Neither calculated nor measured, every value below is a machine-learned model's estimate of what the named method would find. Some random noise has been added.

The surrogate HSE06 number for the pairing energy for neutral defects (energy released on pairing) of F on O's site next to Se on O's site in cubic Y2O3 (Ia-3) is 0.2 eV.
The surrogate r2SCAN value of the bulk-to-interface transfer energy (dopant energy at the best interface site minus that in the semiconductor) for the Te-on-Si substitution at the boundary between Si(110) and a film of EuSi2 (remark: an idealized interface) is -3.1 eV.
What does surrogate r2SCAN give for the energy of segregation (dopant at the optimal interface site minus dopant in the semiconductor) of a single In atom replacing Ge at the plane of contact between a-Al0.8Y0.2O1.5 and Ge(001) (remark: an idealized interface; a learned potential made the glass)? -0.3 eV.
Within surrogate r2SCAN+rVV10, the relaxed work of separation (cost per unit area of detaching the film, with the impurity on the more favourable face) for the TiN(001)/Zr-terminated SrZrO3(010) interface with 13.4 atoms of F per square nanometre (remark: this method failed a lab check: a work of adhesion's change between two substrates) comes to 1.4 J/m2.
Our surrogate HSE06 estimate of the binding energy Eb (energy released on pairing) for neutral defects for Ga on Si's site next to Se on Ge's site in zinc-blende SiGe (F-43m, an ordered alloy) is 1.8 eV.
Question: For the Be-on-Si substitution at the plane of contact between Zr5Te4 and Si(110) (remark: an idealized interface), what is the segregation energy (dopant energy at the best interface site minus that inside the semiconductor) in surrogate r2SCAN? Answer: -2.60 eV.
The binding energy (positive if they attract) (between neutral defects) that surrogate HSE06 assigns to interstitial Au next to interstitial Hf in C (Fd-3m) is about 3.1 eV.
Evaluating the impurity-modified work of separation for Na(110) deposited over 9.0 atoms/nm² of B on OsB2(110) (remark: this method has passed no lab check, and failed one on pairs that react) with surrogate r2SCAN+rVV10 gives 2.0 J/m2.
The surrogate HSE06 result for the binding energy of the complex for neutral pair from neutral constituents (energy cost of separating the pair) of the copper–lithium complex (Cu_i–Li_Be) in wurtzite BeO is 8.1 eV.
When a pair made of a substitutional palladium impurity and vanadium at an interstitial site in Ge is treated with surrogate HSE06, the binding energy (isolated defects minus complex) for neutral pair from neutral constituents is 1.8 eV.
At the surrogate HSE06 level, the binding energy (positive if they attract) (between neutral defects) for P on O's site next to interstitial Li in β-Ga2O3 (C2/m) is 1.3 eV.
Surrogate HSE06 complex binding energy (> 0 is attractive) for neutral defects for a defect pair of a substitutional vanadium atom and a substitutional Ba atom in diamond-cubic Ge (Fd3̄m): 2.81 eV.
The segregation energy (negative when the best interface site is more stable than a site inside the semiconductor) obtained with surrogate r2SCAN for a single N atom replacing Ge at the interface that Ge(110) forms with Be (remark: an idealized interface) is about -2.8 eV.
If you need the binding energy of the complex (neutral defects, isolated defects minus complex) for P on Ge's site next to interstitial N in diamond-cubic Ge (Fd-3m), surrogate HSE06 gives about 1.6 eV.
Our surrogate HSE06 estimate of the binding energy for neutral defects (energy cost of separating the pair) for an Ag–Mn defect pair (Ag_i–Mn_i) in Si2N2O (Cmc2_1) is about 0.7 eV.
For the Se-on-Si substitution in the interfacial region of a-Si0.7Ge0.3O2/Si(001) (remark: an idealized interface; a learned potential made the glass), the segregation energy (best interface site versus semiconductor bulk, negative values favour pile-up) expected from surrogate r2SCAN is -1.56 eV.
[surrogate r2SCAN] The film-substrate work of separation (including relaxation, with the impurity remaining on the surface where it is more stable) for Ru(0001) on rutile-structured TiO2(110) with Al at an areal density of 2.6 nm^-2 between them (remark: not checked against measurements) is 1.20 J/m2.
Result for the CuAu(101)/WSi2(101) stack with H at a coverage of 0.62 ML between the layers (remark: this method has passed no lab check, and failed one on pairs that react), surrogate r2SCAN+rVV10 level, relaxed adhesion energy (work per area to split the interface, minimized over which surface keeps the impurity): 1.9 J/m2.
